Predictions of a model fitted to DFT for known or invented materials

1. GeH3F (Cmc2_1): ML-r²SCAN+rVV10 stiffness coefficient c44 3.6 GPa